Estimated by a model fitted to DFT

| Formula | Space group | Case | Theory | Result |
|---|---|---|---|---|
| CuAu-I ordered InGaAs2 | P-4m2 | Mg on Ga's site next to interstitial Cu, an ordered alloy | estimated HSE | complex binding energy for ($\mathrm{Mg_{Ga}}$–$\mathrm{Cu_{i}}$)$^{0}$ formed from $\mathrm{Mg_{Ga}}^{-}$ + $\mathrm{Cu_{i}}^{+}$ (energy released on pairing) 0.44 eV |
| cubic Sc$_2$O$_3$ | Ia$\bar{3}$, no. 206 | $\mathrm{La_{Sc}}$–$\mathrm{Cl_{O}}$ complex | ML-predicted HSE | complex binding energy for ($\mathrm{Cl_{O}}$–$\mathrm{La_{Sc}}$)$^{0}$ formed from $\mathrm{Cl_{O}}^{0}$ + $\mathrm{La_{Sc}}^{0}$ (energy released on pairing) 0.37 eV |